Estimates, from a fitted model

For each compound: ML-estimated stiffness coefficient C12 [GPa]; ML-estimated Debye temperature θ_D [K]; ML-estimated energy of formation [eV/at.]
SNi2Si2C 101 480 -0.36
OsFeNi intermetallic 185 400 0.05
K0.9Au0.1 4.57 100 -0.04
ScIrIn5 intermetallic 54 240 -0.44
Al0.784Si0.016Co6.32W0.88 169 460 -0.10
HgSb6Te10 23.9 160 -0.14
MnGaAu2 intermetallic 113 170 -0.25
Cr0.1V0.9 intermetallic 124 410 -0.03
holmium tin selenide (Ho2Sn2Se7) 30.3 200 -1.2
Er2Ga2As4Fe 49.8 280 -0.8
TmBAu3 99 200 -0.52
OGe2 31.1 300 -0.78
Mo3Fe7 intermetallic 139 470 0.01
Ca2NI 34.6 310 -1.4
NBr 5.5 120 0.23
ordered K0.5Cs0.5F 14.8 230 -2.9
Pd0.15Co0.85 intermetallic 154 420 -0.02
Ho0.48V0.52 43.5 200 0.05
potassium bismuth chloride (KBi2Cl7) 14.7 150 -1.3
Ce0.2Y0.8 intermetallic 26.1 200 -0.06
C0.99B0.01 125 2100 -0.02
Al0.8Co6.12Ni0.2W0.88 intermetallic 172 460 -0.11
lutetium monogermanide 42.9 290 -0.9
Zr0.92Hf0.08C0.94 101 680 -1.1